{"formula": "CuS3Br", "sg": "#53", "xc": "ML-r2SCAN+rVV10", "compression modulus [GPa]": 23.0}
{"formula": "Y2OCl3", "sg": "C2/m", "xc": "ML-r2SCAN+rVV10", "formation energy per atom [eV atom⁻¹]": -2.95}
{"formula": "Rh(111) on Ta2O5(110) (B-type pentoxide structure)", "xc": "ML-r2SCAN+rVV10 with HSE06 band edges", "Φ_Bn [eV]": 2.14}
{"formula": "SrO(100) (Fm-3m)/SrSb2O6(11-20) (P-31m) interface, lattice match 3", "xc": "ML-r2SCAN+rVV10", "remark": "this method failed a lab check", "work of separation W_sep [J m⁻²]": 1.31}
{"formula": "SrSnAs2", "sg": "#43", "case": "(100) surface plane, from the bulk band edges", "xc": "ML-r2SCAN+rVV10", "ionization energy [eV]": 4.38}
{"formula": "YWO4", "sg": "P-1", "xc": "ML-r²SCAN", "r2SCAN high-frequency relative permittivity": 5.09}
{"formula": "a-(La2O3)0.376(Sc2O3)0.224(TiO2)0.4", "xc": "an ML model of a learned potential", "mass density [g cm⁻³]": 5.13}
{"formula": "HfNb5SiGe2", "sg": "#127", "case": "single Nb ↔ Hf site swap, charge: 0", "xc": "ML-r²SCAN", "energy cost of swapping two nearby atoms [eV]": 0.46}